Hg2Mn7Sc2Se12 (I-42d)
functional: ML-r2SCAN+rVV10
mass-specific isochoric heat capacity at 298 K: 0.298 J/g·K

Hg4As3P3H2 (R-3m)
functional: ML-r2SCAN+rVV10
mass-specific isochoric heat capacity at 298 K: 0.222 J/g·K

PtGaAg2 (I4mm)
functional: ML-r²SCAN
mass-specific isochoric heat capacity at 298 K: 0.201 J/g·K

CrBiGeO6 (C222_1)
functional: ML-r2SCAN+U
mass-specific isochoric heat capacity at 298 K: 0.384 J/g·K

CrMn2O6 (P-31m)
functional: ML-r2SCAN+U
mass-specific isochoric heat capacity at 298 K: 0.610 J/g·K

W4Cu2N (Fd-3m)
functional: ML-r²SCAN
mass-specific isochoric heat capacity at 298 K: 0.176 J/g·K

ZrNiSr3O6 (R-3c)
functional: ML-r2SCAN+U
mass-specific isochoric heat capacity at 298 K: 0.453 J/g·K

Zn2Se3O8 (C2/c)
functional: ML-r2SCAN+U
mass-specific isochoric heat capacity at 298 K: 0.504 J/g·K

CoTa3Sc2BaO13 (P-4b2)
functional: ML-r2SCAN+U
mass-specific isochoric heat capacity at 298 K: 0.370 J/g·K

ZnVF6 (Cmce)
functional: ML-r²SCAN
mass-specific isochoric heat capacity at 298 K: 0.716 J/g·K

BaPSbO6 (P-31c)
functional: ML-r²SCAN
mass-specific isochoric heat capacity at 298 K: 0.401 J/g·K

In6K2Sb2Te3O9 (C2)
functional: ML-r²SCAN
mass-specific isochoric heat capacity at 298 K: 0.308 J/g·K

ReH4 (P2/c)
functional: ML-r2SCAN+rVV10
mass-specific isochoric heat capacity at 298 K: 0.282 J/g·K

AlSr3P3 (Pnma)
functional: ML-r2SCAN+rVV10
mass-specific isochoric heat capacity at 298 K: 0.421 J/g·K

Sn2NiTi5 (Amm2)
functional: ML-r²SCAN
mass-specific isochoric heat capacity at 298 K: 0.348 J/g·K

H12Cl3O4F (I4/mmm)
functional: ML-r2SCAN+rVV10
mass-specific isochoric heat capacity at 298 K: 1.23 J/g·K